formula	space group	theory	dielectric loss factor ε″ at 633 nm wavelength
Sr3Y4Zn2In8Cu6	Fm-3m	ML-r²SCAN	22.1
Sn5Ge2BiIr18	P41	ML-r²SCAN	32.9
YCu2Ge2	Cmmm	ML-r²SCAN	16.6
Ca2CuSb2	C2/m	ML-r²SCAN+rVV10	14.5
TaNbPtAu	P4mm	ML-r²SCAN	23.8
Ni3Ta2	P31m	ML-r²SCAN	23.9
Zr12Zn4Ge2As13Pd3	P2	ML-r²SCAN	19.2
Mg9Sc3Ga27Cu7Au2	C2	ML-r²SCAN	33.3
Sm5YZrZn5In	P4/mmm	ML-r²SCAN	21.6
SrIrZnTh	R3m	ML-r²SCAN	10.7
Ni2RhS4	P-1	ML-r²SCAN	17.9
TiFe3	Pm-3m	ML-r²SCAN	32.1
Co2Ni2Pt5	C2/m	ML-r²SCAN	27.5
CaY2Cu	Cmmm	ML-r²SCAN	12.1
Y6PtSe3S2	C2/m	ML-r²SCAN	6.5
SrPt5Cd7	Imm2	ML-r²SCAN	13.3
HfPdSb	P-62c	ML-r²SCAN	17.9
TiMg2	P6422	ML-r²SCAN	19.4
Sr2AlGe3	Fmmm	ML-r²SCAN	8.5
Sr4N3S	R-3m	ML-r²SCAN	0.8
SrNiBi2	C2/m	ML-r²SCAN+rVV10	9.4
Ti2ZnPd	R-3m	ML-r²SCAN	17.3
Hf2VAl3	P63/mmc	ML-r²SCAN	25.4
Cs4V7S12	P4/mmm	ML-r²SCAN	3.0
LuZrZn4Ni5	C2	ML-r²SCAN	20.1
Sc2AuGa3	Fmmm	ML-r²SCAN	21.0
Mn9Nb4Al2V2Ga	Cmmm	ML-r²SCAN	22.4
Sc2MgZr	P-1	ML-r²SCAN	20.8
Si3Pd7Au14	R-3m	ML-r²SCAN	16.4
SrHfBi	I4/mmm	ML-r²SCAN+rVV10	8.3
Ti2Al5InFe3Ir	Cmme	ML-r²SCAN	21.5
Mg2In6Ga	Cmmm	ML-r²SCAN	19.3